These calculated values have been blurred a little, so none is exact.

Q: What is the approximate PBE0 binding energy (positive if they attract) (Zn_Al(-1) + Zr_Al(0) → Zn_Al–Zr_Al(-1)) for a zinc–zirconium defect pair (Zn_Al–Zr_Al) in α-Al2O3? A: 0.15 eV.
Method: approximate HSE; property: binding energy (positive if they attract) (La_Hf(+1) + Si_Hf(+1) → La_Hf–Si_Hf(+2)); structure: a lanthanum–silicon defect pair (La_Hf–Si_Hf) in o-HfO2 (No. 29) (remark: the host may rearrange around La_Hf–Si_Hf(+2); the host may rearrange around La_Hf(+1)); value: 0.6 eV.
Using approximate HSE, we find that the binding energy (positive if they attract) (Fermi level at mid-gap) for an iron–vacancy defect pair (Fe_Ga–v_N) in wurtzite GaN is about 0.1 eV.
As for Al on Hf's site next to Ti on Hf's site in HfO2 (Pca21), the binding energy (positive if they attract) (Fermi level at mid-gap) with approximate HSE comes out at 0.14 eV.
Using approximate HSE, we find that the binding energy (positive if they attract) (Fermi level at the valence band's top) for a silicon–silicon defect pair (Si_Al–Si_Al) in corundum (Al2O3) is -0.8 eV.
For a germanium–zirconium defect pair (Ge_Al–Zr_Al) in wurtzite AlN (No. 186) (remark: the host may rearrange around Ge_Al–Zr_Al(-2)), the approximate HSE binding energy (positive if they attract) (Fermi level at the conduction band's bottom) is 1.74 eV.
The short answer is that the approximate HSE binding energy (positive if they attract) (Si_Al(+1) + v_Al(-3) → Si_Al–v_Al(-2)) for a silicon–vacancy defect pair (Si_Al–v_Al) in B3 AlAs (remark: Si_Al–v_Al can rearrange into a lower defect; v_Al can rearrange into a lower defect) is 1.34 eV.
The approximate r²SCAN result for the binding energy (positive if they attract) (Bi_Si(+1) + S_Si(0) → Bi_Si–S_Si(+1)) of Bi on Si's site next to S on Si's site in diamond cubic Si (Fd-3m) is about 1.32 eV.
Density functional theory with approximate HSE puts the binding energy (positive if they attract) (B_Si(-1) + Si_Hf(-2) → B_Si–Si_Hf(-3)) for a boron–silicon defect pair (B_Si–Si_Hf) in zircon-type HfSiO4 at -0.1 eV.
Note that the approximate PBE0 binding energy (positive if they attract) (Zn_Al(-1) + v_Al(-2) → Zn_Al–v_Al(-3)) for Zn on Al's site next to a vacancy of Al in wurtzite AlN (P63mc) (remark: Zn_Al–v_Al can rearrange into a lower defect; v_Al can rearrange into a lower defect) is -0.6 eV.
